crystal & space group & case & theory & result \\
\hline
Zr2Pt6Li(301) slab & P4_2/mnm, tetragonal & - & an ML model of the study of adsorption in HSE06 (starting from r2SCAN's structures) & adsorption energy E_ads of F at the HSE06 level -1.3 eV \\
GaV4O2(130) slab & Cmcm, orthorhombic & - & ML-RPBE & ΔE_O (RPBE) -1.7 eV \\
IrInPb & F-43m & (111) surface & ML-RPBE & CH3 adsorption energy using the revised PBE functional of Hammer, Hansen and Nørskov 0.9 eV \\
PdSe4 & P4/mcc & (310) surface & ML-RPBE & CH3 adsorption energy using the revised PBE functional of Hammer, Hansen and Nørskov 1.0 eV \\
Pt2MgAl & P4/mmm & (001) surface & ML-RPBE & ΔE_C (RPBE) 3.6 eV \\
C9H16O3 & P21 & (001) surface & ML-r2SCAN & energy of adsorption of CH3 (r²SCAN meta-GGA) 1.5 eV \\
Pt5Rh4Fe(001) slab & Pmmm, orthorhombic & - & ML-RPBE & ΔE_H (RPBE) -0.3 eV \\
Ba3AgN & Pm-3m & (210) surface & ML-r2SCAN & meta-GGA (r2SCAN) adsorption energy for *F -3.0 eV \\